Properties predicted by machine learning for possibly hypothetical materials (not calculations):

ML-DFT-r2SCAN predicts that trigonal CaTiIrO₆ (P312, No. 149) has a density of 5.6 g/cm³.
ML-DFT-r2SCAN gives tetragonal Sr₃Mg₂Mn₇ (I4̄2m, No. 121) a permittivity at 633 nm (ε2) of 13.
ML-DFT-r2SCAN gives tetragonal BaCuGa₆ (P4/mmm, No. 123) a wavelength (dip in reflectance) of 628 nm.
ML-r2SCAN+SOC gives tetragonal ordered Rb₀.₅K₀.₅OH (I4/m, No. 87) a valence spin splitting coefficient α of 0.000 eV Å.
ML-DFT-r2SCAN gives RuSeS (P213) a largest shear thickness coupling k2 of 0 %.
ML-DFT-r2SCAN gives KZn(HSeO3)2Br (P1) (at 300 K) a median lifetime (heat carriers) of 5 ps.
ML-DFT-r2SCAN predicts that Mn4Mo3Al (Ama2) has a colour CIELAB (L*) of 80.
ML-r2SCAN shifted to the HSE06 gap gives PrOAt (P4/nmm) an onset of direct absorption at 1 per μm of 4.2 eV.